Predictions of a model fitted to DFT for materials that may not exist (not calculations).

ML-r2SCAN+U predicts that orthorhombic O6 Pt2 Zr1 (Pnnm, #58) has a bulk modulus of 220 GPa. ML-r²SCAN predicts that monoclinic Ga1 Rh4 Te3 (Pm, #6) has a bulk modulus of 121 GPa. ML-r2SCAN+rVV10 predicts that orthorhombic Sb1 Se3 Y1 (Pnma, #62) has a bulk modulus of 36 GPa. ML-r²SCAN predicts that tetragonal Mg1 Pt2 Zn1 (P4/mmm, #123) has a bulk modulus of 169 GPa.